amorphous Sc56N44 at 2.301 g/cm³ by ML-r2SCAN+rVV10 (remark: a learned potential made the glass) -> energy of formation -1.80 eV per atom
non-crystalline Zn0.71W0.29Ox by ML-r2SCAN+rVV10 (remark: a learned potential made the glass) -> energy of formation -1.88 eV per atom
non-crystalline Sb–Te–Se–S (30 at.% Sb, 8 at.% Te, 57 at.% Se and 5 at.% S) by ML-r2SCAN+rVV10 (remark: a learned potential made the glass) -> energy of formation -0.11 eV per atom
non-crystalline Hf0.69Lu0.17Ti0.14Ox by ML-r2SCAN+rVV10 (remark: a learned potential made the glass) -> energy of formation -3.69 eV per atom